| Formula | Space group | Case | Functional | Remark | Result |
|---|---|---|---|---|---|
| hexagonal ordered YSb₀.₅P₀.₅ | P6₃/mmc, No. 194 | - | ML-r2SCAN | - | phonon-limited resistivity at 300 K 34 μΩ cm |
| amorphous 38.6Bi₂O₃·26.3Ta₂O₅·24.6GeO₂·10.5La₂O₃ | - | - | ML-r2SCAN with HSE06's shift | a learned potential made the glass; this method failed a lab check | estimated Tauc gap 4.0 eV |
| Pmmn Ag3Sn(100) on P-3m1 Hf2N2S(01-11) | - | - | ML-r2SCAN+rVV10 | this method failed a lab check | work of separation 0.9 J/m² |
| rhombohedral GaYRb₄Se₂S₃(0001) surface | R3̄m, No. 166 | from the bulk band edges | ML-r2SCAN+rVV10 | - | ionization energy 3.1 eV |